Formula & Space group & Theory & Formation energy [eV per atom] \\
\hline
Ru$_{12}$Ni$_2$Zn$_3$Ti$_2$Ca$_3$ & P4$_2$/n, No. 86 & ML-r2SCAN & -0.11 \\
Ac2VO4 & C2/m & ML-r2SCAN+U & -3.27 \\
Mg$_5$Co$_{18}$Si$_{20}$Ge$_{10}$Ir$_{12}$ & P23, No. 195 & ML-r2SCAN & -0.44 \\
CoPbPoO$_5$ & C2/c, No. 15 & ML-r2SCAN+U & -1.08 \\
Fe$_8$ScCa$_7$Si$_{16}$ & P3m1, No. 156 & ML-PBEsol & -0.50 \\
SnZn$_3$Mg$_2$ & P6$_3$/mmc, No. 194 & ML-PBEsol & -0.05 \\
BiLa$_4$SbS$_2$ & P2/m, No. 10 & ML-r2SCAN+rVV10 & -1.87 \\
Al$_2$CuAgS$_4$ & I$\bar{4}$2m, No. 121 & ML-r2SCAN & -0.90 \\
Be4Hg3Mo2N8 & Pmmn & ML-r2SCAN & -0.42 \\
Au$_3$Ni$_2$Ca$_8$ & Cmmm, No. 65 & ML-r2SCAN & -0.39 \\
Fr2Y2Cl5 & Ima2 & ML-r2SCAN+rVV10 & -2.29 \\
La$_4$GeSeS$_2$ & P$\bar{4}$3m, No. 215 & ML-r2SCAN+rVV10 & -2.04 \\